Approximate values from a learned model for real and hypothetical materials.

Within ML-DFT-r2SCAN, Sr4AgZn3 [Pmm2] is found to have a T_vis of a 10 nm film of 51 %.
Sr₂PdAs [R3m] was studied in ML-r2SCAN+rVV10, where its plasmonic figure of merit −ε′/ε″ at 633 nm equals 0.0.